Estimated by a model fitted to DFT

Within surrogate HSE06, a complex of Li at an interstitial site and Be occupying one Al site at nearest-neighbour separation in wurtzite AlN (remark: shallow levels aren't counted) is found to have a CBM-referenced depth of ε(+1/0) of 5.31 eV. The first-neighbour pair formed by C substituting for N and the Sn_Si substitutional defect in β-Si3N4 was studied in ML-predicted HSE06 (remark: shallow levels aren't counted), where its transition level below conduction band (-1/-3) equals 0.88 eV. Within ML-HSE06, carbon in place of one tungsten atom next to a Ti_W substitution in 2H-WS2 (remark: shallow levels aren't counted) is found to have a -2/-3 transition level relative to the CBM (downward) of 0.01 eV. Te occupying one O site with substitutional Mg on the In site as its nearest neighbour in bixbyite In2O3 was studied in surrogate HSE06 (remark: shallow levels aren't counted), where its ε(+5/+3) measured down from the conduction band edge equals 1.62 eV. A Lu_Ge substitution next to sulfur in place of one oxygen atom in quartz-type GeO2 was studied in ML-estimated HSE06 (remark: shallow levels aren't counted), where its charge transition level (+4/+3) below the conduction band minimum equals 5.15 eV. A pair made of vanadium substituting for carbon and cobalt at an interstitial site in 4H-carborundum was studied in ML-hybrid DFT (HSE06) (remark: shallow levels aren't counted), where its charge-state transition level (-1/0) under the CBM equals 0.18 eV. Within surrogate HSE06, F on O's site next to Na on Ti's site in rutile (TiO2) (remark: shallow levels aren't counted) is found to have a depth of the +1/0 level below the CBM of 3.04 eV. As on Ga's site next to Be on Ga's site in zinc-blende GaP was studied in surrogate HSE06 (remark: shallow levels aren't counted), where its depth of the 0/-1 level below the CBM equals 0.73 eV. Within ML-estimated HSE06, Nb on Ga's site next to interstitial Mn in hexagonal GaN (remark: shallow levels aren't counted) is found to have an energy of the +3/+2 transition below the conduction band bottom of 2.05 eV. Within surrogate HSE06, B on the Hf sublattice directly beside the Cu interstitial in HfZrO4 (Pc) (an ordered alloy) (remark: shallow levels aren't counted) is found to have a charge transition level (+3/+2) below the conduction band minimum of 5.08 eV. A complex of substitutional Mo on the La sublattice and a Sr atom occupying a La site in rhombohedral LaAlO3 (R-3c) was studied in ML-HSE06 (remark: shallow levels aren't counted), where its E_C − ε(-2/-3) equals 0.2 eV. Within estimated HSE06, Li occupying one Al site next to Ge at a site normally held by Al in α-Al2O3 (remark: shallow levels aren't counted) is found to have a E_C − ε(+2/+1) of 7.72 eV. Within ML-estimated HSE06, Mo on Ge's site next to interstitial H in diamond-cubic Ge (Fd-3m) (remark: shallow levels aren't counted) is found to have a distance of the +1/-1 level below the conduction band of 0.09 eV. Within ML-HSE06, an interstitial Na atom and the Sn-on-Cu substitution side by side in cuprite Cu2O (remark: shallow levels aren't counted) is found to have a charge transition level (+2/+1) below the conduction band minimum of 1.06 eV. The As-on-Si substitution directly beside an interstitial N atom in zinc-blende SiGe (F-43m) (an ordered alloy) was studied in ML-estimated HSE06 (remark: shallow levels aren't counted), where its +1/0 thermodynamic level below the CBM equals 0.97 eV. A carbon atom occupying a hafnium site next to lutetium substituting for hafnium in HfO2 (Pca21) was studied in surrogate HSE06 (remark: shallow levels aren't counted), where its -5/-6 thermodynamic level below the CBM equals 0.17 eV.